Output of a DFT surrogate for materials that may not exist (not first-principles results)

Crystal  Symmetry  Functional  Result
Zr4CuAu  P4/mmm  ML-r²SCAN  Young's modulus 124 GPa
TiZr3O8  I-42m  ML-r2SCAN shifted to the HSE06 gap  index of refraction at 589 nm 2.22
cubic Ir(100) on tetragonal TaRu(101), coincidence cell 3  -  ML-r2SCAN+rVV10  ΔΦ (Ir relative to TaRu) 0.95 eV
YCe2Ga4  C2/c  ML-r²SCAN  interband imaginary permittivity ε″ at 0.5 eV 49